Learned estimates of DFT results for real and hypothetical materials

When Hf4ZrSiO12 (#2) (temperature: 300) is calculated with ML-r²SCAN, the isotopically pure average lattice thermal conductivity at 300 K (r2SCAN, BTE) is 4.2 W m⁻¹ K⁻¹.

When YZnInTe3 (#11) is calculated with ML-r2SCAN+rVV10, the isotopically pure average lattice thermal conductivity at 300 K (r2SCAN, BTE) is 0.62 W m⁻¹ K⁻¹.

We ran ML-r2SCAN+rVV10 on Li3Mg2Sn2P10 (P-1) (at 300 K) and found that its κ_L (isotopically pure) is 2.28 W m⁻¹ K⁻¹.

We ran ML-r2SCAN+rVV10 on Tm2GeTe4 (#7) (temperature: 300) and found that its isotopically pure average lattice thermal conductivity at 300 K (r2SCAN, BTE) is 1.06 W m⁻¹ K⁻¹.

We ran ML-r²SCAN on Ca2SnGe3F12 (Pmm2) (at 300 K) and found that its κ_L (isotopically pure) is 0.90 W m⁻¹ K⁻¹.

We ran ML-r2SCAN+rVV10 on CdZn4Te5 (#119) and found that its isotopically pure average lattice thermal conductivity at 300 K (r2SCAN, BTE) is 6.8 W m⁻¹ K⁻¹.

When KRb4SnP3 (#4) is calculated with ML-r2SCAN+rVV10, the isotopically pure average lattice thermal conductivity at 300 K (r2SCAN, BTE) is 0.45 W m⁻¹ K⁻¹.

When Zn2Mn(PO4)2 (#14) (calculated at 300 K) is calculated with ML-r2SCAN+U, the κ_L (isotopically pure) is 1.87 W m⁻¹ K⁻¹.

We ran ML-r²SCAN on In2Ti6Si2O(PO4)12 (#148) and found that its isotopically pure average lattice thermal conductivity at 300 K (r2SCAN, BTE) is 1.60 W m⁻¹ K⁻¹.

When LiY3ScAgSnS9 (#2) (calculated at 300 K) is calculated with ML-r²SCAN, the κ_L (isotopically pure) is 1.21 W m⁻¹ K⁻¹.

When Ca6HfO8 (#12) (calculated at 300 K) is calculated with ML-r²SCAN, the κ_L (isotopically pure) is 7.9 W m⁻¹ K⁻¹.

We ran ML-r2SCAN+rVV10 on SbP2 (#4) and found that its isotopically pure average lattice thermal conductivity at 300 K (r2SCAN, BTE) is 6.7 W m⁻¹ K⁻¹.

When spinel cobalt rhodite (calculated at 300 K) is calculated with ML-r2SCAN+U, the κ_L (isotopically pure) is 65 W m⁻¹ K⁻¹.

We ran ML-r2SCAN+U on FeTi4(PO4)6 (#5) (calculated at 300 K) and found that its κ_L (isotopically pure) is 1.86 W m⁻¹ K⁻¹.

We ran ML-r2SCAN+rVV10 on Zn2InPS2 (#36) (temperature: 300) and found that its isotopically pure average lattice thermal conductivity at 300 K (r2SCAN, BTE) is 21.4 W m⁻¹ K⁻¹.

When BePt4S5 (#119) (calculated at 300 K) is calculated with ML-r²SCAN, the κ_L (isotopically pure) is 47 W m⁻¹ K⁻¹.